La₂Ir₂In [I-4]; ML-DFT (r2SCAN); maximum ρλ over the transport axes 34.0 ×10⁻¹⁶ Ω m²
La₆RuP₂ [Ibam]; ML-r²SCAN+rVV10; maximum ρλ over the transport axes 40.2 ×10⁻¹⁶ Ω m²
Sc2IrTa2 [C2/m]; ML-DFT (r2SCAN); maximum ρλ over the transport axes 27.2 ×10⁻¹⁶ Ω m²
HfSc2NbFe18Pd2 [R-3m]; ML-DFT (r2SCAN); maximum ρλ over the transport axes 21.3 ×10⁻¹⁶ Ω m²
Ir3Pd7 [C2/m]; ML-DFT (r2SCAN); maximum ρλ over the transport axes 9.9 ×10⁻¹⁶ Ω m²
MgMnCo9Pd6 [P63/mcm]; ML-DFT (r2SCAN); maximum ρλ over the transport axes 15.7 ×10⁻¹⁶ Ω m²
Co₂ZrSi [Cmcm]; ML-DFT (r2SCAN); maximum ρλ over the transport axes 36.3 ×10⁻¹⁶ Ω m²
N₃Ir₂Ag [P4/mmm]; ML-DFT (r2SCAN); maximum ρλ over the transport axes 27.5 ×10⁻¹⁶ Ω m²
RhPt₃Si₂ [P-4m2]; ML-DFT (r2SCAN); maximum ρλ over the transport axes 16.6 ×10⁻¹⁶ Ω m²
La₃F₂In₃ [Cmcm]; ML-DFT (r2SCAN); maximum ρλ over the transport axes 83 ×10⁻¹⁶ Ω m²
TaNbCrMn [P4mm]; ML-DFT (r2SCAN); maximum ρλ over the transport axes 11.6 ×10⁻¹⁶ Ω m²
Zr₅CS₅ [P-6]; ML-DFT (r2SCAN); maximum ρλ over the transport axes 138 ×10⁻¹⁶ Ω m²